Estimated by a model fitted to DFT

formula & theory & remark & interface separation energy [J/m2] \\
\hline
Rb2PbCl6(110)/Gd3NbO7(100) & ML-r2SCAN+rVV10 & - & 1.7 \\
Fm-3m ScSb(100) on F-43m NiMnSb(111) & ML-r2SCAN+rVV10 & - & 1.8 \\
Fd-3m PrPt2(110) on Fm-3m NiSi2(110) & ML-r2SCAN+rVV10 & - & 3.1 \\
NbSi2(0001)/PbF2(111) & ML-r2SCAN+rVV10 & this method failed a lab check: work of separation & 1.1 \\